{"formula": "amorphous P61Na21Si18 oxynitride with 41% N", "xc": "ML-r²SCAN+rVV10", "remark": "a learned potential made the glass", "Young's modulus [GPa]": 86}
{"formula": "niobium in platinum at 700 K", "xc": "ML-DFT (r2SCAN)", "free energy of segregation to grain boundaries [eV]": -0.06}
{"formula": "Ni2Si/ZnTe(110) metal-semiconductor junction", "xc": "ML-DFT (r2SCAN)", "interface energy [J/m²]": 1.56}
{"formula": "Ag3RhO4", "sg": "Cmmm", "case": "(010) surface", "xc": "ML-DFT (r2SCAN)", "surface energy [J/m2]": 0.72}
{"formula": "CGeTi2", "sg": "P21/m", "xc": "ML-DFT (r2SCAN)", "remark": "without LO-TO splitting", "top optical phonon [cm-1]": 660}
{"formula": "Ag5MgZn2", "sg": "I4/mmm", "xc": "ML-DFT (r2SCAN)", "bulk modulus [GPa]": 97}
{"formula": "Sb3AlO6", "sg": "R-3", "case": "N on O's site", "xc": "ML-r²SCAN with HSE06 band edges", "remark": "further charges may be stable", "transition level above valence band (+1/0) [eV]": 0.24}
{"formula": "Sn in hcp Co at 600 K", "xc": "ML-DFT (r2SCAN)", "free energy of segregation to grain boundaries [eV]": -0.56}
{"formula": "face-centered cubic rhodium", "case": "Hf as a dilute alloying solute", "xc": "ML-DFT (r2SCAN)", "heat of solution from its element [eV]": -2.62}
{"formula": "Sc3RuC4/ZnSe(001) metal-semiconductor junction", "xc": "ML-r²SCAN with HSE06 band edges", "remark": "this method failed a lab check", "electron barrier [eV]": 0.50}
{"formula": "Co4Si2Zr", "sg": "P42/mnm", "case": "(3 1 0) facet", "xc": "ML-RPBE", "adsorption energy of H by RPBE [eV]": -0.69}
{"formula": "CoPd3", "sg": "Pbcn", "xc": "ML-DFT (r2SCAN)", "bulk modulus [GPa]": 181}
{"formula": "RaPuScPbO6", "sg": "Pmmn", "xc": "ML-DFT (r2SCAN)", "bulk modulus [GPa]": 125}
{"formula": "CoAl2O4(100) covered by CaO(100)", "xc": "ML-r²SCAN+rVV10 with HSE06 band edges", "valence offset (film less substrate) [eV]": 0.18}
{"formula": "W(110) on Pt-ended PtCoO2(0001) (delafossite structure)", "xc": "ML-r²SCAN+rVV10", "remark": "this method failed a lab check", "work of separation [J/m²]": 6.52}
{"formula": "Be7Ni15Pt4Rh3", "sg": "I4/mcm", "xc": "ML-DFT (r2SCAN)", "predicted band gap [eV]": 0.00}
{"formula": "ordered LiIn0.5Al0.5Se2", "sg": "I-4", "case": "V_{Se} defect", "xc": "ML-r²SCAN+rVV10 with HSE06 band edges", "remark": "further charges may be stable", "transition level above valence band (0/-1) [eV]": 2.94}
{"formula": "C2CdO5", "sg": "Pna21", "xc": "ML-hybrid DFT (HSE06)", "static permittivity": 6.09}
{"formula": "YLa2Ir3", "sg": "P4/mmm", "xc": "ML-DFT (r2SCAN)", "plasma frequency [eV]": 4.04}
{"formula": "In2LaPt2", "sg": "I4/mmm", "xc": "ML-DFT (r2SCAN)", "plasma frequency [eV]": 5.27}
{"formula": "AgYTe2(001) covered by KF(100)", "xc": "ML-r²SCAN+rVV10 with HSE06 band edges", "valence offset (film less substrate) [eV]": -5.08}
{"formula": "InIrSc2", "sg": "P4/mmm", "xc": "ML-DFT (r2SCAN)", "plasma frequency [eV]": 4.26}
{"formula": "Ti3Co3Ga", "sg": "Cmcm", "xc": "ML-DFT (r2SCAN)", "energy of formation [eV/atom]": -0.30}
{"formula": "rhombohedral LaAlO3(0001) covered by PbTe(111)", "xc": "ML-r²SCAN+rVV10 with HSE06 band edges", "valence offset (film less substrate) [eV]": 3.13}
{"formula": "Cl2CsCu2F", "sg": "P21/m", "xc": "ML-hybrid DFT (HSE06)", "electronic permittivity": 2.87}
{"formula": "ordered Na0.5Li0.5BBrH5", "sg": "P-1", "xc": "ML-DFT (r2SCAN)", "electronic permittivity": 2.41}
{"formula": "Ba2CaBi2", "sg": "Cmc21", "case": "Pb on Bi's site", "xc": "ML-hybrid DFT (HSE06)", "remark": "further charges may be stable", "transition level above valence band (+1/0) [eV]": 0.03}
{"formula": "amorphous Ga59Zn21Sn20 oxide", "xc": "ML-r²SCAN+rVV10", "remark": "a learned potential made the glass", "Young's modulus [GPa]": 116}
{"formula": "AlPSe", "sg": "P21/m", "xc": "ML-r²SCAN and r²SCAN+rVV10", "electronic permittivity": 6.29}
{"formula": "Ag2Au10Cu9Hf3", "sg": "P-1", "xc": "ML-DFT (r2SCAN)", "energy of formation [eV/atom]": -0.21}
{"formula": "Er2S5Ti", "sg": "I4/mmm", "xc": "ML-r²SCAN+rVV10", "energy of formation [eV/atom]": -1.93}
{"formula": "C24H28Nd2O26", "sg": "P-1", "case": "(001) surface, from the bulk band edges", "xc": "ML-r²SCAN+rVV10", "remark": "4f levels left out", "ionization energy [eV]": 6.14}